| Compound | Method | Remark | ΔE_form [eV atom⁻¹] |
|---|---|---|---|
| Si22.9Mg9.1Zr4.4O63.6 glass | ML-r²SCAN+rVV10 | a learned potential made the glass | -3.05 |
| Al18.3B11.6Sr9.5Si2.1O58.5 glass | ML-r²SCAN+rVV10 | a learned potential made the glass | -3.08 |
| Hf–Zn–Zr–O–N glass (20.4 at.% Hf, 13.3 at.% Zn, 5.5 at.% Zr, 52.3 at.% O and 8.5 at.% N) | ML-r²SCAN+rVV10 | a learned potential made the glass | -2.89 |
| Al36.1K4.2Sr1.7O58 glass | ML-r²SCAN+rVV10 | a learned potential made the glass | -3.16 |